Surrogate-model predictions

With ML-estimated HSE06 hybrid DFT, we obtain for the fluorine-nickel pair (F_O–Ni_i) in α-Al2O3 (R-3c) (remark: shallow levels aren't counted) a (2+/+) level relative to the valence band maximum of 3.72 eV. Calculations on the selenium-nitrogen pair (Se_O–N_i) in monoclinic HfO2 with surrogate HSE06 hybrid DFT (remark: shallow levels aren't counted) yield a (+/-) level relative to the valence band maximum of 2.78 eV.